A fitted model's guesses for possibly hypothetical materials (not first-principles results):

Calculations on non-crystalline (TiO2)0.53(HfO2)0.28(MgO)0.19 with ML-r2SCAN+rVV10 (remark: a learned potential made the glass) yield a modulus of elasticity of 130 GPa.